Predictions of a model fitted to DFT for possibly hypothetical materials:

[ML-HSE06 + spin-orbit coupling] In0.125Al0.8125Ga0.0625P/InP on GaAs(001) (remark: this method failed a lab check): CBO (InP relative to In0.125Al0.8125Ga0.0625P) = -0.04 eV
[ML-HSE06 + spin-orbit coupling] Ga0.625In0.375P/GaAs0.5625P0.375Sb0.0625 heterojunction on a (001) GaAs substrate (remark: this method failed a lab check): CBO (GaAs0.5625P0.375Sb0.0625 relative to In0.375Ga0.625P) = -0.05 eV
[ML-HSE06 + spin-orbit coupling] Ga0.9375In0.0625As/ZnTe0.1875Se0.8125 heterojunction on a (001) InP substrate (remark: this method failed a lab check): CBO (ZnSe0.8125Te0.1875 relative to In0.0625Ga0.9375As) = 0.48 eV
[ML-HSE06 + spin-orbit coupling] Ga0.25In0.75Sb/Ga0.5In0.5Sb heterojunction on a (110) MgTe substrate (remark: this method failed a lab check): CBO (In0.5Ga0.5Sb relative to In0.75Ga0.25Sb) = -0.01 eV
[ML-HSE06 + spin-orbit coupling] Ge0.6875Si0.3125/Al0.5In0.5P heterojunction on a (001) Ge substrate (remark: this method failed a lab check): CBO (In0.5Al0.5P relative to Si0.3125Ge0.6875) = 0.16 eV
[ML-HSE06 + spin-orbit coupling] InAs/In0.8125Al0.0625Ga0.125As heterojunction on a (001) InP substrate (remark: this method failed a lab check): CBO (In0.8125Al0.0625Ga0.125As relative to InAs) = 0.11 eV
[ML-HSE06 + spin-orbit coupling] In0.5625Al0.1875Ga0.25As/Ga0.9375In0.0625As heterojunction on a (001) GaAs substrate (remark: this method failed a lab check): CBO (In0.0625Ga0.9375As relative to In0.5625Al0.1875Ga0.25As) = 0.15 eV
[ML-HSE06 + spin-orbit coupling] AlAs0.6875P0.3125/AlAs on In0.432Ga0.568As(110) (remark: this method failed a lab check): CBO (AlAs relative to AlAs0.6875P0.3125) = 0.18 eV
[ML-HSE06 + spin-orbit coupling] AlAs0.75Sb0.25/AlN on In0.125Ga0.875As(110) (remark: this method failed a lab check): CBO (AlN relative to AlAs0.75Sb0.25) = 0.63 eV
[ML-HSE06 + spin-orbit coupling] In0.375Ga0.625As0.125Sb0.875/Cd0.375Mg0.625Se0.8125Te0.1875 heterojunction on a (001) In0.25Ga0.75As substrate (remark: this method failed a lab check): CBO (Cd0.375Mg0.625Se0.8125Te0.1875 relative to In0.375Ga0.625As0.125Sb0.875) = 0.05 eV
[ML-HSE06 + spin-orbit coupling] InSb0.125P0.875/Ga0.1875Al0.8125As heterojunction on a (110) InP substrate (remark: this method failed a lab check): CBO (Al0.8125Ga0.1875As relative to InP0.875Sb0.125) = 0.50 eV
[ML-HSE06 + spin-orbit coupling] Mg0.3125Hg0.6875Te/CdTe0.9375Se0.0625 heterojunction on a (110) CdTe substrate (remark: this method failed a lab check): CBO (CdSe0.0625Te0.9375 relative to Hg0.6875Mg0.3125Te) = 0.47 eV